Estimates, from a fitted model

# ML-estimated lattice parameter [Å]; ML-estimated bulk modulus [GPa]; ML-estimated enthalpy of formation [eV per atom]; ML-estimated volume per atom [Å³]
Fd-3m Co3Mo3C0.33N0.67 11.62 340 -0.14 11.89
Fm-3m Sr2CaCrO6 7.48 110 -2.75 13.66
I-43m Sr3Si4Pd4 8.10 90 -0.77 20.8
LuGePt2 (Fm-3m, #225) 6.204 170 -1.03 17.42
I4/mmm YbNi2O2C 3.975 160 -1.46 10.94
Rb2PbBr6 (rubidium lead bromide) (Fm-3m, #225) 10.75 13 -1.31 34.8
K1.44Mn2.88O16V5.12 (I4/m, #87) 9.58 66 -2.37 13.55
Pm-3m Sr0.975Y0.017Zr0.2Si0.3Ge0.45Sn0.05O3 5.149 170 -3.08 12.05
Ag0.9187Li0.0093K2.07LaCl6 (R-3, #148) 10.54 23 -2.15 29.5
TbF2Pb (Fm-3m, #225) 4.208 67 -2.94 19.06
Gd0.91Y0.09PtMg intermetallic (P-62m, #189) 7.77 80 -0.90 21.5
Gd0.8Yb0.2 intermetallic (P6_3/mmc, #194) 5.266 27 -0.05 35.6
R-3m ScAgS2 3.741 70 -1.44 19.76
CeAl3Fe intermetallic (I4mm, #107) 6.38 90 -0.46 18.03
P3112 YGe4 5.862 76 -0.40 20.0
Pm-3m GdZn0.81Sn0.19 4.815 54 -0.52 24.3